# Predictions of a model fitted to DFT for known or invented materials (not simulated directly)

| crystal | symmetry | functional | hole effective mass [m_0] |
|---|---|---|---|
| LiTlS | R3 | ML-r2SCAN+rVV10 | 1.03 |
| W2Cr11LiO32 | P4mm | ML-r2SCAN+U | 10.8 |